Estimates for ideal, clean interfaces

surrogate r2SCAN+rVV10 gives hexagonal TaB2(10-11) on cubic LuPd(111) an ideal work of separation of 2.75 J/m².
surrogate r2SCAN+rVV10 predicts that rhombohedral Sb(01-15) on rhombohedral Sb2Te3(0001) (remark: this method failed a lab check: work of separation) has an ideal work of separation of 0.24 J/m².
surrogate r2SCAN+rVV10 gives trigonal Co2AlSi2(11-20) on orthorhombic CrB(010) an ideal work of separation of 4.11 J/m².
surrogate r2SCAN+rVV10 gives orthorhombic YGe(001) on B1 MgO(100) (remark: this method failed a lab check: work of separation) an ideal work of separation of 0.63 J/m².
surrogate r2SCAN+rVV10 gives cubic ScSe(100) on monoclinic HfSe3(001) (remark: this method failed a lab check: work of separation) an ideal work of separation of 1.22 J/m².
surrogate r2SCAN+rVV10 gives face-centered cubic Pt(110) on tetragonal BaTiO3(100) (remark: this method failed a lab check: work of separation) an ideal work of separation of 1.82 J/m².
surrogate r2SCAN+rVV10 predicts that orthorhombic YGe(001) on SnSe(010) [Cmcm] (remark: this method failed a lab check: work of separation) has an ideal work of separation of 0.91 J/m².
surrogate r2SCAN+rVV10 predicts that P-6m2 LiPd(10-11) on Fddd TiSi2(010) has an ideal work of separation of 2.65 J/m².
surrogate r2SCAN+rVV10 gives cubic CoSi(111) on 4H SiC(0001)A (remark: this method failed a lab check: work of separation) an ideal work of separation of 5.15 J/m².
surrogate r2SCAN+rVV10 gives hexagonal AuSn(10-11) on rhombohedral NiBr2(0001) (remark: this method failed a lab check: work of separation) an ideal work of separation of 0.36 J/m².
surrogate r2SCAN+rVV10 gives hexagonal Nd(0001) on cubic HfRu(110) an ideal work of separation of 2.98 J/m².
surrogate r2SCAN+rVV10 predicts that cubic CdSe(110) on cubic RbH(100) has an ideal work of separation of 0.56 J/m².
surrogate r2SCAN+rVV10 gives hexagonal Co(10-11) on monoclinic Hf2Te(001) an ideal work of separation of 2.24 J/m².
surrogate r2SCAN+rVV10 predicts that the interface between RuAl(110) and CoSi2(111) (remark: this method has passed no lab check, and failed one on pairs that react) has an ideal work of separation of 3.89 J/m².
surrogate r2SCAN+rVV10 predicts that P6/mmm NbAu2(10-10) on Pn-3m SiC2N4(111) (remark: this method failed a lab check: work of separation) has an ideal work of separation of 2.05 J/m².
surrogate r2SCAN+rVV10 predicts that hexagonal AuSn(0001) on cubic GaN(110) (remark: this method failed a lab check: work of separation) has an ideal work of separation of 1.3 J/m².
surrogate r2SCAN+rVV10 predicts that monoclinic SrBi2O4(100) on cubic K2Pt(110) has an ideal work of separation of 0.44 J/m².
surrogate r2SCAN+rVV10 predicts that the interface between TiN(001) and WO2(100) (remark: this method has passed no lab check, and failed one on pairs that react) has an ideal work of separation of 1.73 J/m².
surrogate r2SCAN+rVV10 gives P-3m1 PtSe2(0001) on P-4m2 InGaAs2(100) [zincblende (110)] (remark: this method failed a lab check: work of separation) an ideal work of separation of 0.32 J/m².
surrogate r2SCAN+rVV10 predicts that cubic TbHg(110) on orthorhombic FeAl6(100) has an ideal work of separation of 2.31 J/m².
surrogate r2SCAN+rVV10 gives Pm-3m CoGa(110) on Cmcm HfGe2(021) an ideal work of separation of 2.42 J/m².
surrogate r2SCAN+rVV10 predicts that FeB-type TiB(001) on hexagonal VB2(10-12) has an ideal work of separation of 6.52 J/m².
surrogate r2SCAN+rVV10 gives P63/mmc Hf(0001) on Fm-3m PbS(100) (remark: this method failed a lab check: work of separation) an ideal work of separation of 3.02 J/m².
surrogate r2SCAN+rVV10 gives A15 Nb3Au(110) on orthorhombic FeAl6(100) an ideal work of separation of 3.96 J/m².